Machine-learning estimates, not calculations

chalcopyrite-type CuPN$_{2}$ (100) with a B$_{27}$-TiB (101) overlayer / ML-predicted r²SCAN+rVV10 (remark: this method failed a lab check: work of separation) / separation work 4.9 J/m2
cubic CoAl (100) with a hexagonal Ti$_{2}$InN (10$\bar{1}$0) overlayer / ML-predicted r²SCAN+rVV10 / separation work 3.4 J/m2